{"formula": "PdCoO2(0001) [R-3m]/CaZrO3(001) [Pnma] stack, fit 2", "xc": "ML-r2SCAN+rVV10", "remark": "this method failed a lab check", "ideal work of separation [J m-2]": 2.3}
{"formula": "CoAl(110) [Pm-3m]/PbTiO3(110) [Pm-3m] stack", "xc": "ML-r2SCAN+rVV10", "remark": "this method failed a lab check", "ideal work of separation [J m-2]": 1.7}
{"formula": "TiS2(0001) [P-3m1]/ScB2(0001) [P6/mmm] stack", "xc": "ML-r2SCAN+rVV10", "remark": "this method failed a lab check", "ideal work of separation [J m-2]": 2.9}
{"formula": "SrN2O6(100) [Pa-3]/InP(110) [F-43m] stack", "xc": "ML-r2SCAN+rVV10", "remark": "this method failed a lab check", "ideal work of separation [J m-2]": 0.3}
{"formula": "BaSe(100) [Fm-3m]/La2Zr2O7(110) [Fd-3m] stack", "xc": "ML-r2SCAN+rVV10", "remark": "this method failed a lab check", "ideal work of separation [J m-2]": 0.5}
{"formula": "Fm-3m KH(110) on R-3c LaAlO3(01-12)", "xc": "ML-r2SCAN+rVV10", "remark": "this method failed a lab check", "ideal work of separation [J m-2]": 1.3}
{"formula": "ZnCr2O4(111) [Fd-3m]/Ba2CaWO6(101) [I4/m] stack", "xc": "ML-r2SCAN+rVV10", "remark": "this method failed a lab check", "ideal work of separation [J m-2]": 2.0}
{"formula": "TiAlN2(001) [P4/mmm] [rock salt (100)]/Ta5B6(010) [Cmmm] stack", "xc": "ML-r2SCAN+rVV10", "remark": "this method failed a lab check", "ideal work of separation [J m-2]": 4.1}
{"formula": "LaTe(100) [Fm-3m]/NaTmS2(10-14) [R-3m] stack", "xc": "ML-r2SCAN+rVV10", "remark": "this method failed a lab check", "ideal work of separation [J m-2]": 0.6}
{"formula": "Y2BiO2(103) [I4/mmm]/TiSi2(001) [Fddd] stack, fit 3", "xc": "ML-r2SCAN+rVV10", "remark": "this method failed a lab check", "ideal work of separation [J m-2]": 1.5}
{"formula": "Ni2Ge(101) [Pnma]/PtS(101) [P42/mmc] stack", "xc": "ML-r2SCAN+rVV10", "remark": "this method failed a lab check", "ideal work of separation [J m-2]": 2.1}
{"formula": "SrSe(100) [Fm-3m]/Ta(110) [Im-3m] stack", "xc": "ML-r2SCAN+rVV10", "remark": "this method failed a lab check", "ideal work of separation [J m-2]": 1.3}
{"formula": "AuZn(100) [Pm-3m]/SrRuO3(010) [Pnma] stack, fit 3", "xc": "ML-r2SCAN+rVV10", "remark": "this method failed a lab check", "ideal work of separation [J m-2]": 2.8}
{"formula": "Fd-3m MgCu2(110) on P-6m2 WN(0001)", "xc": "ML-r2SCAN+rVV10", "remark": "this method failed a lab check", "ideal work of separation [J m-2]": 4.5}
{"formula": "YSi2(001) [I41/amd]/SrP(10-10) [P-62m] stack", "xc": "ML-r2SCAN+rVV10", "remark": "this method failed a lab check", "ideal work of separation [J m-2]": 1.4}
{"formula": "SrF2(110) [Fm-3m]/LaAlO3(10-14) [R-3c] stack", "xc": "ML-r2SCAN+rVV10", "remark": "this method failed a lab check", "ideal work of separation [J m-2]": 1.0}